compound & space group & case & functional & work function Φ [eV] \\
\hline
Ba3Zn3Al(110) slab & Cmcm & - & ML-DFT-r2SCAN & 2.07 \\
Al9Si2Ni4PRu8(11-23) slab & R-3m & - & ML-DFT-r2SCAN & 4.67 \\
GaSnTe(01-15) slab & R-3m & - & ML-r²SCAN+rVV10 & 4.48 \\
FeNi7Rh16(001) slab & Amm2 & - & ML-DFT-r2SCAN & 4.77 \\
CuTeF(1-10) slab & P-1 & - & ML-DFT-r2SCAN & 4.94 \\
Tl2Pd6C4Se5 & P-4 & (101) surface & ML-DFT-r2SCAN & 4.73 \\
RhCuAl2(110) slab & Cmme & - & ML-DFT-r2SCAN & 4.72 \\
Ca3Ir2(301) slab & P4/mbm & - & ML-DFT-r2SCAN & 2.79 \\